Estimates, from a fitted model

For each compound: ML-estimated band-gap energy [electron volts]; ML-estimated thermal conductivity [W/(m K)]; ML-estimated Vickers hardness [gigapascals]
Y0.4Dy1.6CuS4, 1.7 1.17 3.9
Bi12TiN3O17, 2.6 0.99 3.1
Cs2TcCl5.4F0.6, 2.1 0.57 1.0
Al1.2In0.8HfTe3, 0.64 1.00 1.9
CaI1.6H0.4, 5.5 1.58 0.9
DyV0.03Nb0.97O4, 4.7 2.86 5.4
Sr3Zn4SnSe8, 2.1 0.61 2.1
Ta0.15BaZr0.85O3, 4.4 3.88 9
K3LaBr6, 5.2 0.71 0.43
Cs0.6Rb0.4Ca2Nb3O10, 3.5 1.63 6.2
Cr2GeTe4, 0.31 1.29 2.3
Ca3Lu4O9, 5.6 2.70 8
LiNO2, 3.1 2.54 0.9
LuHO2, 5.7 4.24 6.1
Rb2KYF6, 9.7 1.55 1.1
Cs7TbIn2Ag2Cl18, 3.9 0.385 1.1
Ge3B4S6O6, 4.0 5.4 4.4
Pr(InSe2)3, 1.0 0.62 2.0
BaTbAgTe3, 1.4 0.79 1.5
Pb2ZnSe1.8S1.2, 1.4 0.53 1.1
Cs3Sm(AsS4)2, 2.4 0.70 1.2
Cu2CdSiSe4, 1.9 1.38 2.5
Na4PbSe3, 1.9 1.09 0.8
CuH4CSN2F, 3.6 1.33 1.7